Estimates for ideal, clean interfaces

compound & method & remark & work of separation [J m-2] \\
\hline
Ag(111) on TaN-ended TaN(10−11) (tungsten carbide structure) & ML-r2SCAN+rVV10 & this method has passed no lab check, and failed one on pairs that react & 2.07 \\
Al(111)/C-terminated W2C(110) & ML-r2SCAN+rVV10 & this method has passed no lab check, and failed one on pairs that react & 2.7 \\
orthorhombic perovskite YScO3(100) covered by orthorhombic P(010) & ML-r2SCAN+rVV10 & - & 0.47 \\
rhombohedral LaCuO2(01-12) covered by tetragonal RbN3(100) & ML-r2SCAN+rVV10 & - & 0.74 \\
Fm-3m Pd(110) on Fm-3m GeTe(110) & ML-r2SCAN+rVV10 & this method failed a lab check: work of separation & 2.99 \\
Fm-3m Ni(111) on Fm-3m Cs2TeCl6(111) & ML-r2SCAN+rVV10 & this method failed a lab check: work of separation & 0.79 \\
monoclinic NdPO4(001) covered by tetragonal MoO2(100) & ML-r2SCAN+rVV10 & this method failed a lab check: work of separation & 0.53 \\
cubic MgAu(110) covered by orthorhombic CaAg(010) & ML-r2SCAN+rVV10 & - & 1.53 \\
cubic KZnF3(100) covered by cubic LaTe(100) & ML-r2SCAN+rVV10 & this method failed a lab check: work of separation & 0.79 \\
tetragonal SnF4(001) covered by cubic LiCl(100) & ML-r2SCAN+rVV10 & - & 0.15 \\
cubic Ar(111) covered by rhombohedral RbDyS2(10-11) & ML-r2SCAN+rVV10 & - & 0.09 \\
B2 NdHg(110) covered by body-centered cubic Nb(110) & ML-r2SCAN+rVV10 & - & 2.61 \\